* Li₂CoMo₃H₄Br₉ (space group P1̄): ML-r²SCAN+U and HSE06 static εr 6.36
* cubic BP (110) with a hexagonal Hf₅Ge₃ (0001) overlayer: ML-r²SCAN+rVV10 (remark: this method failed a lab check) work of separation (WoS) 3.05 J m-2
* melt-quenched amorphous Ga₀.₅₁Sn₀.₃₃Zn₀.₁₆O₁.₅₈₅: ML-r²SCAN+rVV10 (remark: a learned potential made the glass) modulus of elasticity in tension 121 GPa
* L10 NbIr (101)/trigonal Te (101̄0) Schottky contact: ML-r²SCAN+rVV10 with HSE06 band edges (remark: this method failed a lab check) electron barrier height 0.33 eV
* LiCoMn₂O₆ (space group Cm): ML-r²SCAN+U conduction-band effective mass 2.36 m₀
* SrCa₂Nb₂C₂O₇F₁₀ (space group P1̄), T/K = 300: ML-DFT (r2SCAN) lattice thermal conductivity κl in the absence of isotopic disorder 0.95 W/m·K
* Hf₂Cu₃Ni₃Pt (space group P3̄m1): ML-DFT (r2SCAN) shear modulus G 63 GPa
* Ga₀.₃₁₂₅Al₀.₆₈₇₅Sb/Zn₀.₅₆₂₅Mg₀.₄₃₇₅Se₀.₁₂₅Te₀.₈₇₅ heterostructure on GaSb(001): ML-HSE06+SOC (remark: this method failed a lab check) valence-band offset (Al₀.₆₈₇₅Ga₀.₃₁₂₅Sb minus Zn₀.₅₆₂₅Mg₀.₄₃₇₅Se₀.₁₂₅Te₀.₈₇₅) 0.91 eV
* Al (space group I41/amd), dilute Mg solute: ML-DFT (r2SCAN) solution energy relative to the elemental solute 0.29 eV
* monoclinic GeS₂ (001) with a hexagonal ZnO (112̄0) overlayer: ML-r²SCAN+rVV10 (remark: this method failed a lab check) work of separation (WoS) 0.36 J m-2
* NaBe₄H₃(GaH₄)₆ (space group P4̄): ML-DFT (r2SCAN) predicted band gap Eg 5.16 eV
* melt-quenched amorphous Sr₀.₄₆Ta₀.₂₈Zr₀.₂₆O₁.₆₈: ML-r²SCAN+rVV10 (remark: a learned potential made the glass) material density 5.77 g cm⁻³
* InAg₄Sn₇Rh₂₀ (201) (space group Pbam): ML-DFT (r2SCAN) work function Φ 4.66 eV
* amorphous In38P9Te41Se12: ML-r²SCAN+rVV10 (remark: a learned potential made the glass) material density 5.50 g cm⁻³
* amorphous SiO2/HfO2 with an oxide layer of 75% Pr and 25% W: ML-DFT (r2SCAN) (remark: a learned potential made the glass; this method failed a lab check; the HfO2 is largely crystalline) threshold-voltage change (ΔVTH) -0.459 V
* K₃AsO₃S (space group P2₁/m), interstitial O: ML-r²SCAN with HSE06 band edges (remark: further charges may be stable) charge-state transition level (0/-) referenced to the VBM 2.71 eV